Learned estimates of DFT results for materials that may not exist

We ran ML-r2SCAN+D3 on amorphous As22Si13Ge5S60 (remark: a learned potential made the glass) and found that its estimated gap without tail states is 2.4 eV.
We ran ML-r2SCAN+D3 on germanium-selenium-sulfur glass (38 at.% Ge, 19 at.% Se and 43 at.% S) (remark: a learned potential made the glass) and found that its estimated gap without tail states is 1.9 eV.
When Mg18.5Si17.7Al4O59.8 glass is calculated with ML-DFT (r2SCAN) (remark: a learned potential made the glass), the estimated gap with tail states is 4.2 eV.
When amorphous Si80Ta11Mg9 oxynitride with 14% N is calculated with ML-hybrid DFT (HSE06) (remark: a learned potential made the glass), the estimated gap with tail states is 4.1 eV.